{"formula": "CdSnP2(100) on Ru(0001)", "xc": "ML-r²SCAN+rVV10", "remark": "this method failed a lab check", "work of separation W_sep [J m⁻²]": 2.92}